Calculated results with some random noise added

monoclinic HfO2 in P21/c, Ca on Hf's site next to F on O's site
functional: approximate hybrid DFT (HSE06)
remark: the host may rearrange around Ca_Hf–F_O(+1); the host may rearrange around Ca_Hf(0)
E_bind for Fermi level at the host's own trapped hole's level (positive means attraction): 0.98 eV